Predictions of a model fitted to DFT for known or invented materials (not calculations).

ML-r2SCAN predicts that crystalline PtTiC2 on amorphous HfO2 (remark: a learned potential made the glass; this method failed a lab check) has a Φm,eff of 4.64 eV.

an ML model of a learned potential predicts that amorphous Si78La15Sc7 oxynitride with 21% N has a mass density of 3.22 g/cc.

ML-r2SCAN+rVV10 gives Al3Sc(111) in contact with CoSi(110) (remark: this method failed a lab check) an ideal work of separation of 2.62 J m-2.

ML-r2SCAN gives the (01-18) surface of Ta3TiVGaC4 [R-3m] an E_vac − EF of 3.86 eV.

ML-r2SCAN predicts that largely disordered TaTl on amorphous ZrO2 with 2 O/nm² between them (remark: a learned potential made the glass) has an unrelaxed work of separation of 2.42 J m-2.

ML-r2SCAN+rVV10 with HSE06 band edges gives Ti(0001) in contact with WO3(001) a Schottky barrier Φn of 0.05 eV.

an ML model of a dielectric-dependent hybrid with spin–orbit coupling gives an YInO3/Ba0.5Sr0.5Zr0.25Ti0.75O3 heterostructure on Sr0.5Pb0.5HfO3(001) (remark: this method failed a lab check) a conduction-band offset (second layer minus the first layer) of -1.21 eV.

ML-DD-RSH-CAM gives Na9Ca3Bi10O21(BiO3) [R3] an estimated bandgap of 3.59 eV.

ML-r2SCAN+U predicts that Y3O4Br [Cmcm] has an electron band mass of 0.47 m₀.

ML-r2SCAN+rVV10 predicts that the (001) surface of Li3In4B9P6Se12 [P-4m2] has an ionization potential of 4.43 eV.

ML-r2SCAN predicts that SbB15Se16 [Cm] (remark: without LO-TO splitting) has a highest Γ-point phonon frequency of 1006 cm^-1.

ML-r2SCAN+rVV10 gives C9H4OBr4 [P1] a valence-band hole effective mass of 5.3 m₀.

ML-r2SCAN predicts that Y3Cu3Zn8 [Im-3] has a ΔEf of -0.31 eV per atom.

ML-r2SCAN predicts that Nb4VP3O20 [P2/c] has a valence-band hole effective mass of 7.4 m₀.

ML-r2SCAN, quasi-harmonic to first order predicts that NaSr3GaAs2Te2 [P2_1/c] has a direction-averaged linear expansion coefficient αL(300 K) computed with the r2SCAN functional of 16.1 ×10⁻⁶ K⁻¹.

ML-r2SCAN predicts that Ni4GeCPb [Pmc2_1] has a Drude plasma frequency of 3.38 eV.